# Surrogate-model predictions for possibly hypothetical materials (not first-principles results)

When Rb₃Li₂MgF₉ [#164] is calculated with ML-DFT-r2SCAN, the net magnetization is 0.112 Bohr magnetons per atom.
When LiZr₇Nb₃MoO₂₄ [#1] is calculated with ML-r2SCAN+U, the m_h* (∥ c) is 13.4 m0.
When RbKO [Pnma] is calculated with ML-r2SCAN+rVV10, the estimated slope of the minimum direct gap vs. ln(V/V_0) is -5.31 eV.
We ran ML-DFT-r2SCAN on Ba₂NiCu₃Si₂ [#156] and found that its K/G is 2.34.